Surrogate-model predictions

formula  theory  remark  result
InGaO$_3$ (10$\bar{1}$0) covered by In (101)  estimated r2SCAN+rVV10  this method failed a lab check: work of separation  ideal work of separation (W$_{sep}$) 1.01 J/m^2
KSmS$_2$ (0001) covered by ZnTe (111)A  estimated r2SCAN+rVV10  -  ideal work of separation (W$_{sep}$) 0.29 J/m^2
P6/mmm TaB2(10-11) on F-43m GaSb(111)B  estimated r2SCAN+rVV10  this method failed a lab check: work of separation  ideal work of separation (W$_{sep}$) 1.27 J/m^2
P-6m2 MoC(10-10) on Pm-3m FeNi3(100)  estimated r2SCAN+rVV10  -  ideal work of separation (W$_{sep}$) 5.55 J/m^2
Ta$_2$N (11$\bar{2}$$\bar{1}$) covered by Cu$_3$Sn (100)  estimated r2SCAN+rVV10  -  ideal work of separation (W$_{sep}$) 2.83 J/m^2
Ge$_2$As$_2$Te$_5$ (0001) covered by IrSi (011)  estimated r2SCAN+rVV10  this method failed a lab check: work of separation  ideal work of separation (W$_{sep}$) 0.87 J/m^2
MgB-terminated aluminium diboride-type MgB$_2$ (10$\bar{1}$4) covered by Ga (010)  estimated r2SCAN+rVV10  this method has passed no lab check, and failed one on pairs that react  separation work 2.05 J/m^2
RbBr (110) covered by As$_2$S$_3$ (010)  estimated r2SCAN+rVV10  -  ideal work of separation (W$_{sep}$) 0.23 J/m^2
V$_2$AlC (0001) covered by LuMg (110)  estimated r2SCAN+rVV10  -  ideal work of separation (W$_{sep}$) 3.33 J/m^2
NaMgF$_3$ (001) covered by ThN (100)  estimated r2SCAN+rVV10  this method failed a lab check: work of separation  ideal work of separation (W$_{sep}$) 0.84 J/m^2
WSi$_2$ (110) covered by NiAl (111)  estimated r2SCAN+rVV10  -  ideal work of separation (W$_{sep}$) 4.1 J/m^2
CoF$_2$ (100) covered by Zn (0001)  estimated r2SCAN+rVV10  this method failed a lab check: work of separation  ideal work of separation (W$_{sep}$) 0.46 J/m^2
In$_2$S$_3$ (001) covered by LiBr (100)  estimated r2SCAN+rVV10  -  ideal work of separation (W$_{sep}$) 0.51 J/m^2
BaO$_2$ (001) covered by In$_6$S$_7$ (001)  estimated r2SCAN+rVV10  -  ideal work of separation (W$_{sep}$) 0.35 J/m^2
P63/mmc NiSb(10-10) on P213 PdGa(100)  estimated r2SCAN+rVV10  -  ideal work of separation (W$_{sep}$) 1.64 J/m^2
P6/mmm SrAg5(10-10) on Pm-3m ZrRu(110)  estimated r2SCAN+rVV10  -  ideal work of separation (W$_{sep}$) 2.41 J/m^2
NaMgF$_3$ (001) covered by TiIr$_3$ (110)  estimated r2SCAN+rVV10  this method failed a lab check: work of separation  ideal work of separation (W$_{sep}$) 1.37 J/m^2
NdPt$_2$ (111) covered by ErMg (111)  estimated r2SCAN+rVV10  -  ideal work of separation (W$_{sep}$) 3.68 J/m^2
AlTi$_4$N$_3$ (0001) covered by NbP (101)  estimated r2SCAN+rVV10  -  ideal work of separation (W$_{sep}$) 4.39 J/m^2
NaCl (100) covered by Mo (111)  estimated r2SCAN+rVV10  this method failed a lab check: work of separation  ideal work of separation (W$_{sep}$) 0.74 J/m^2
WSe$_2$ (0001) covered by SrIn$_2$O$_4$ (100)  estimated r2SCAN+rVV10  -  ideal work of separation (W$_{sep}$) 0.43 J/m^2
cubic C (110) covered by ScPtSb (110)  estimated r2SCAN+rVV10  -  ideal work of separation (W$_{sep}$) 2.75 J/m^2
Rb$_2$S (111) covered by FeBO$_3$ (10$\bar{1}$4)  estimated r2SCAN+rVV10  -  ideal work of separation (W$_{sep}$) 0.58 J/m^2
I4/mcm Hf2Ge(211) on F-43m NiMnSb(111)  estimated r2SCAN+rVV10  -  ideal work of separation (W$_{sep}$) 3.1 J/m^2